Compound, Space group, Theory, Energy of the lowest non-ferromagnetic order relative to the ferromagnetic state [meV per magnetic atom]
Mn3FeGe3, P2, ML-r²SCAN, 9
SrCoV₄O₁₂, C2, ML-r2SCAN+U, 0